Surrogate-model predictions (not first-principles results).

ML-r²SCAN+rVV10 run on Nb2AlC(10-10) [P63/mmc] grown on CdTe(110) [F-43m] (remark: this method failed a lab check) finished: work of separation = 0.95 J m-2
ML-r²SCAN+rVV10 run on YB12(110) [Fm-3m] grown on MgSc2S4(110) [Fd-3m] (remark: this method failed a lab check) finished: work of separation = 1.31 J m-2
ML-r²SCAN+rVV10 run on CaTi2O4(001) [Cmcm] grown on NaYS2(0001) [R-3m] (remark: this method failed a lab check) finished: work of separation = 0.86 J m-2
ML-r²SCAN+rVV10 run on Na2PtO2(011) [Immm] grown on InN(10-10) [P63mc] (remark: this method failed a lab check) finished: work of separation = 1.22 J m-2
ML-r²SCAN+rVV10 run on DyH2(111) [Fm-3m] grown on Mg(0001) [P63/mmc] (remark: this method failed a lab check) finished: work of separation = 1.09 J m-2
ML-r²SCAN+rVV10 run on SrGd2O4(001) [Pnma] grown on Ge(110) [Fd-3m] (remark: this method failed a lab check) finished: work of separation = 1.06 J m-2
ML-r²SCAN+rVV10 run on GaSe(0001) [P-6m2] grown on CdSnAs2(110) [I-42d] (remark: this method failed a lab check) finished: work of separation = 0.20 J m-2
ML-r²SCAN+rVV10 run on SnWO4(010) [Pnna] grown on Ba2BiSbO6(0001) [R-3] (remark: this method failed a lab check) finished: work of separation = 0.85 J m-2
ML-r²SCAN+rVV10 run on CaTiO3(001) [Pnma] grown on NbAs2(001) [C2/m], lattice match 2 (remark: this method failed a lab check) finished: work of separation = 1.81 J m-2
ML-r²SCAN+rVV10 run on ScF3(100) [Pm-3m] grown on NaI(110) [Fm-3m] (remark: this method failed a lab check) finished: work of separation = 0.55 J m-2
ML-r²SCAN+rVV10 run on Fm-3m Co2MnSi(110) on Pnma MoGe2(001) (remark: this method failed a lab check) finished: work of separation = 3.68 J m-2
ML-r²SCAN+rVV10 run on CdSe(110) [F-43m] grown on CuGaS2(101) [I-42d] (remark: this method failed a lab check) finished: work of separation = 0.56 J m-2